# Neural-network predictions for known or invented materials (not simulated directly)

Ra2Si2As3P (space group C2)
functional: ML-r2SCAN
maximum longitudinal piezoelectric coefficient d33*: 6.3 pC/N

MgZn4S5 (space group P3m1)
functional: ML-r2SCAN
maximum longitudinal piezoelectric coefficient d33*: 3.9 pC/N

tetragonal Cu2CdGe4S10 (space group I-42d)
functional: ML-r2SCAN
maximum longitudinal piezoelectric coefficient d33*: 2.4 pC/N

tetragonal AgAlGeS4 (space group I-4)
functional: ML-r2SCAN+rVV10 and r2SCAN
maximum longitudinal piezoelectric coefficient d33*: 4.2 pC/N

BiGaTe (space group Pm)
functional: ML-r2SCAN+rVV10 and r2SCAN
maximum longitudinal piezoelectric coefficient d33*: 12.8 pC/N

orthorhombic UGeTe3Si (space group Cmc21)
functional: ML-r2SCAN+rVV10 and r2SCAN
maximum longitudinal piezoelectric coefficient d33*: 11.1 pC/N

cubic Mg3CdTe4 (magnesium cadmium telluride) (space group P-43m)
functional: ML-r2SCAN+rVV10 and r2SCAN
maximum longitudinal piezoelectric coefficient d33*: 4.0 pC/N

monoclinic Ba3TiW2O9 (barium titanium tungsten oxide) (space group C2)
functional: ML-r2SCAN+U and PBEsol+U
maximum longitudinal piezoelectric coefficient d33*: 3.4 pC/N

orthorhombic Mg2Mn6PF21 (space group Pna21)
functional: ML-r2SCAN
maximum longitudinal piezoelectric coefficient d33*: 4.2 pC/N

rhombohedral SbO(OH) (space group R3m)
functional: ML-r2SCAN+U+rVV10 and HSE06
maximum longitudinal piezoelectric coefficient d33*: 40.7 pC/N

orthorhombic B2Te3 (space group Imm2)
functional: ML-r2SCAN+rVV10 and r2SCAN
maximum longitudinal piezoelectric coefficient d33*: 4.6 pC/N

CoMnGa2O6 (space group R3)
functional: ML-r2SCAN+U and HSE06
maximum longitudinal piezoelectric coefficient d33*: 2.9 pC/N

monoclinic Co(ClO3)2 (space group P21)
functional: ML-r2SCAN
maximum longitudinal piezoelectric coefficient d33*: 4.2 pC/N

monoclinic Na3Bi2O6 (sodium bismuth oxide) (space group C2)
functional: ML-r2SCAN and HSE06
maximum longitudinal piezoelectric coefficient d33*: 7.6 pC/N

tetragonal BeIn2Te4 (beryllium indium telluride) (space group I-4)
functional: ML-r2SCAN+rVV10 and r2SCAN
maximum longitudinal piezoelectric coefficient d33*: 2.9 pC/N

tetragonal In4Co4SnS11 (indium cobalt tin sulfide) (space group I-4)
functional: ML-r2SCAN
maximum longitudinal piezoelectric coefficient d33*: 3.2 pC/N

CsZnPO4 (space group P21)
functional: ML-r2SCAN
maximum longitudinal piezoelectric coefficient d33*: 4.1 pC/N

orthorhombic LaH2PO3 (space group Pna21)
functional: ML-r2SCAN
maximum longitudinal piezoelectric coefficient d33*: 2.8 pC/N

monoclinic ZnBaFeMoO6 (space group Pc)
functional: ML-r2SCAN+U and HSE06
maximum longitudinal piezoelectric coefficient d33*: 10.3 pC/N

monoclinic ZnCdIn4S8 (zinc cadmium indium sulfide) (space group C2)
functional: ML-r2SCAN+rVV10 and PBEsol+U
maximum longitudinal piezoelectric coefficient d33*: 6.9 pC/N

cubic Hf3SnO8 (hafnium tin oxide) (space group P-43m)
functional: ML-r2SCAN
maximum longitudinal piezoelectric coefficient d33*: 27.8 pC/N

tetragonal Sr4SnSe5 (strontium tin selenide) (space group I4)
functional: ML-r2SCAN+rVV10 and r2SCAN
maximum longitudinal piezoelectric coefficient d33*: 3.4 pC/N

Mn3Ga7O13I (space group P1)
functional: ML-r2SCAN+U and HSE06
maximum longitudinal piezoelectric coefficient d33*: 3.5 pC/N

hexagonal Y3MnInS7 (yttrium manganese indium sulfide) (space group P63)
functional: ML-r2SCAN and HSE06
maximum longitudinal piezoelectric coefficient d33*: 11.7 pC/N

cubic Ca4P6N12S (space group I-43m)
functional: ML-r2SCAN
maximum longitudinal piezoelectric coefficient d33*: 12.0 pC/N

trigonal Be3Fe3NbSi2O14 (space group P321)
functional: ML-r2SCAN+U and HSE06
maximum longitudinal piezoelectric coefficient d33*: 2.9 pC/N

hexagonal K2Na2Lu3Tl3Se10 (space group P-6m2)
functional: ML-r2SCAN and PBEsol+U
maximum longitudinal piezoelectric coefficient d33*: 4.3 pC/N

cubic In7IrMoO8 (indium iridium molybdenum oxide) (space group F-43m)
functional: ML-r2SCAN+U and HSE06
maximum longitudinal piezoelectric coefficient d33*: 6.4 pC/N

monoclinic Mg3Tl3Ga2As9S21 (space group P21)
functional: ML-r2SCAN and PBEsol+U
maximum longitudinal piezoelectric coefficient d33*: 9.0 pC/N

orthorhombic Ba2MgP2 (barium magnesium phosphide) (space group Cmc21)
functional: ML-r2SCAN+rVV10 and r2SCAN
maximum longitudinal piezoelectric coefficient d33*: 9.9 pC/N

monoclinic LiRaB3S6 (space group Pm)
functional: ML-r2SCAN
maximum longitudinal piezoelectric coefficient d33*: 4.1 pC/N

Sr3CrO6 (space group Cmc21)
functional: ML-r2SCAN
maximum longitudinal piezoelectric coefficient d33*: 1.6 pC/N